Values estimated by a neural network for materials that may not exist (not calculations)

ML-HSE06 with spin–orbit coupling gives the In₀.₅Ga₀.₅As₀.₉₃₇₅P₀.₀₆₂₅/InAlP (56.25% In) heterojunction on GaAs(001) (remark: this method failed a lab check) a CBO (In₀.₅₆₂₅Al₀.₄₃₇₅P relative to In₀.₅Ga₀.₅As₀.₉₃₇₅P₀.₀₆₂₅) of 0.54 eV.
ML-HSE06 with spin–orbit coupling gives the In₀.₈₁₂₅Al₀.₁₈₇₅As₀.₆₂₅P₀.₃₇₅/In₀.₅Al₀.₅As₀.₀₆₂₅P₀.₉₃₇₅ heterojunction on InP(001) (remark: this method failed a lab check) a CBO (In₀.₅Al₀.₅As₀.₀₆₂₅P₀.₉₃₇₅ relative to In₀.₈₁₂₅Al₀.₁₈₇₅As₀.₆₂₅P₀.₃₇₅) of 0.39 eV.